This document contains no calculations or measurements, only machine-learned estimates of what each named method would give. Some random noise has been added.

The relaxed film-substrate work of separation obtained with ML-r2SCAN for Ta(110) bonded to YTaO4(010) with fluorine impurities at 7.5e14 cm⁻² in between (remark: not checked against measurements) is about 0.8 J/m^2.
Next is a film of Al3Sc(111) on MgF2(110) with sulfur at a dose of 9.3e14 cm^-2 at the interface (remark: this method failed a lab check: a work of adhesion's change between two substrates), where ML-r²SCAN+rVV10 puts the interfacial work of separation (both surfaces relaxed, impurity retained by the one that binds it more strongly) at 0.60 J/m^2.
If you need the work of separation after relaxation for a film of RuAl(110) on NiGe(011) with 8.4e14 atoms/cm² of carbon at the interface (remark: not checked against measurements), ML-r2SCAN gives 1.65 J/m^2.
Here the interfacial work of separation for Sr(111) deposited over 3.9e14 magnesium atoms per square centimetre on TaN-terminated Ta2N(-12-11) (remark: not checked against measurements) is given by ML-r2SCAN as about 1.42 J/m^2.
The value we adopt for the ML-r²SCAN+rVV10 relaxed work of separation (impurity left on the energetically preferred surface) of Cr(110) on NiGe(011) with chlorine impurities at 1.3e15 cm⁻² between them (remark: this method has passed no lab check, and failed one on pairs that react) is 1.0 J/m^2.
Note on a layer of Ta(110) on a substrate of YAlO3(100) with nitrogen at 0.90 monolayer coverage sandwiched between them (remark: this method failed a lab check: a work of adhesion's change between two substrates): impurity-modified work of separation with ML-r²SCAN+rVV10 is about 2.11 J/m^2.
Here the relaxed separation energy per unit area for Cu3Au(111) deposited over 0.38 ML of oxygen on Ni2Si(101) (remark: not checked against measurements) is given by ML-r2SCAN as 1.4 J/m^2.
We consider the Pd(111)-on-polar orthorhombic hafnia-type ZrO2(110) interface carrying titanium at a coverage of 0.82 ML (remark: not checked against measurements), for which the ML-r2SCAN relaxed separation work is 1.8 J/m^2.
At the ML-r2SCAN level, the impurity-modified work of separation for the TiAl(101)/polar orthorhombic hafnia-type HfO2(210) boundary decorated with 2/3 ML of oxygen (remark: not checked against measurements) is 0.7 J/m^2.
Density functional theory with ML-r²SCAN+rVV10 puts the interfacial work of separation (both surfaces relaxed, impurity retained by the one that binds it more strongly) for Sb(0001) in contact with NiSi(011) across an interface containing 6.0 atoms/nm² of carbon (remark: this method has passed no lab check, and failed one on pairs that react) at 0.36 J/m^2.
For TiN(001)/ε-TaN-type TaN(10-11) with chlorine at a coverage of 0.33 ML between film and substrate (remark: this method has passed no lab check, and failed one on pairs that react), ML-r²SCAN+rVV10 gives the relaxed interfacial work of separation as 0.86 J/m^2.
Evaluating the relaxed work of separation (cost per unit area of detaching the film, with the impurity on the more favourable face) for the Ag(111)/Ta-terminated TaB2(0001) stack with fluorine at an areal density of 10.4 nm^-2 between the layers (remark: this method has passed no lab check, and failed one on pairs that react) with ML-r²SCAN+rVV10 gives 0.90 J/m^2.
For the RuAl(110)-on-W2C(101) interface carrying a sheet density of 3.5e14 hydrogen atoms per cm² (remark: this method has passed no lab check, and failed one on pairs that react), the relaxed separation work expected from ML-r²SCAN+rVV10 is 3.90 J/m^2.
If ML-r²SCAN+rVV10 is used for a layer of NiAl(110) on a substrate of Si-terminated CoSi(111) with nitrogen at a coverage of 1/3 ML sandwiched between them (remark: this method has passed no lab check, and failed one on pairs that react), the resulting relaxed interfacial work of separation is about 2.57 J/m^2.
Density functional theory with ML-r2SCAN puts the impurity-modified work of separation for La(111) on VB(101) with chromium at a coverage of 1.00 ML between them (remark: not checked against measurements) at 2.9 J/m^2.
The ML-r²SCAN+rVV10 number for the interfacial work of separation of Al(111) on TaB(101) with an amount of oxygen equivalent to 0.82 ML where the two meet (remark: this method has passed no lab check, and failed one on pairs that react) is 0.9 J/m^2.
Q: What is the ML-r2SCAN impurity-modified work of separation for a layer of In(101) on a substrate of Si2N2O(010) with a sheet density of 5.8e14 carbon atoms per cm² sandwiched between them (remark: not checked against measurements)? A: 0.2 J/m^2.
Here the interfacial work of separation for the Cr(110)/rutile-type GeO2(110) boundary decorated with hydrogen at an areal density of 11.2 nm^-2 (remark: this method failed a lab check: a work of adhesion's change between two substrates) is given by ML-r²SCAN+rVV10 as 0.9 J/m^2.
